Machine-learning estimates, not calculations

The Al–Cu complex (Al_{O}–Cu_{i}) in θ-Al2O3 was studied in ML-predicted HSE, where its complex binding energy (neutral defects, positive means attraction) equals 3.72 eV. The Cu–Si complex (Cu_{i}–Si_{i}) in Si was studied in estimated HSE, where its complex binding energy (Cu_{i} (q = +1) + Si_{i} (q = 0) → (Cu_{i}-Si_{i}) (q = +1), positive means attraction) equals 0.86 eV.